ML-r2SCAN with HSE06 band edges gives Mn_Be in Ca7BeZr12O32 (Cm) (remark: further charges may be stable) a (0/1-) acceptor level above the valence band of 4.60 eV. ML-HSE06 predicts that V_Ag in Ag2MgSiSe3S (Cm) (remark: further charges may be stable) has a (0/1-) acceptor level above the valence band of 0.11 eV. ML-DD-RSH-CAM gives substitutional vanadium on the tin site in MgSnSb2 (I-42d) (remark: further charges may be stable) a (0/1-) acceptor level above the valence band of 0.20 eV. ML-r2SCAN with HSE06 band edges gives Sr_Y in CaFe2O4-type SrY2O4 (remark: further charges may be stable) a (0/1-) acceptor level above the valence band of 1.03 eV. ML-HSE06 predicts that Cr on Al's site in ScAl35N36 (P3m1) (remark: further charges may be stable) has a (0/1-) acceptor level above the valence band of 3.77 eV. ML-DD-RSH-CAM predicts that O_Dy in NaDyO2 (Fd-3m) (remark: further charges may be stable; 4f levels left out) has a (0/1-) acceptor level above the valence band of 3.32 eV. ML-PBE0 gives V_O in Cs2H6TeO6Cl2 (P21/c) (remark: further charges may be stable) a (0/1-) acceptor level above the valence band of 4.65 eV. ML-r2SCAN with HSE06 band edges gives Sn on As's site in MgAs4 (P41212) (remark: further charges may be stable) a (0/1-) acceptor level above the valence band of 0.24 eV. ML-r2SCAN with HSE06 band edges predicts that N_i in Hg2NF (P-1) (remark: further charges may be stable) has a (0/1-) acceptor level above the valence band of 1.49 eV. ML-r2SCAN with HSE06 band edges predicts that N on Se's site in Y2Hf2O5Se2 (I4/mmm) (remark: further charges may be stable) has a (0/1-) acceptor level above the valence band of 0.60 eV. ML-r2SCAN with HSE06 band edges gives Sn_Bi in AgBiSCl2 (Cmcm) (remark: further charges may be stable) a (0/1-) acceptor level above the valence band of 0.22 eV. ML-HSE06 gives Ni_Zn in AgZn2GaS4 (I-42m) (remark: further charges may be stable) a (0/1-) acceptor level above the valence band of 1.95 eV. ML-r2SCAN with HSE06 band edges predicts that Ni_Mg in Mg2GaPN4 (Pmn21) (remark: further charges may be stable) has a (0/1-) acceptor level above the valence band of 3.15 eV. ML-r2SCAN with HSE06 band edges gives Ti on Pb's site in Cs2PbTiO4 (R-3m) (remark: further charges may be stable) a (0/1-) acceptor level above the valence band of 4.06 eV. ML-r2SCAN+rVV10 with HSE06 band edges predicts that N on Se's site in Cu2CdSiSeS3 (Cm) (remark: further charges may be stable) has a (0/1-) acceptor level above the valence band of 0.54 eV. ML-r2SCAN with HSE06 band edges predicts that Dy_Hf in Hf2N2S (Immm) (remark: further charges may be stable; 4f levels left out) has a (0/1-) acceptor level above the valence band of 0.04 eV. ML-r2SCAN+rVV10 with HSE06 band edges predicts that N_S in BaAu2SnS4 (C2221) (remark: further charges may be stable) has a (0/1-) acceptor level above the valence band of 0.28 eV. ML-HSE06 gives V_As in MgAlAsSe (P21) (remark: further charges may be stable) a (0/1-) acceptor level above the valence band of 1.87 eV. ML-r2SCAN with HSE06 band edges gives O_F in ErCrO4F (P21/c) (remark: further charges may be stable; 4f levels left out) a (0/1-) acceptor level above the valence band of 2.38 eV. ML-HSE06 gives Zn on Ga's site in Ga2Te3 (Cc) (remark: further charges may be stable) a (0/1-) acceptor level above the valence band of 0.03 eV. ML-r2SCAN with HSE06 band edges predicts that Fe_Zn in spinel ZnY2Se4 (remark: further charges may be stable) has a (0/1-) acceptor level above the valence band of 1.60 eV. ML-DD-RSH-CAM gives Cr on Zn's site in Zn4V2O9 (P21) (remark: further charges may be stable) a (0/1-) acceptor level above the valence band of 4.71 eV. ML-DD-RSH-CAM predicts that O vacancy in La2ThO5 (P21/c) (remark: further charges may be stable) has a (0/1-) acceptor level above the valence band of 5.84 eV. ML-r2SCAN with HSE06 band edges gives Al on Si's site in Os2Si3 (Pbcn) (remark: further charges may be stable) a (0/1-) acceptor level above the valence band of 0.00 eV.